Estimated by a model fitted to DFT

[estimated HSE06] wurtzite GaN, complex of O at a site normally held by N and an interstitial Fe atom at nearest-neighbour separation (remark: shallow levels aren't counted): transition level above valence band (+2/+1) = 1.93 eV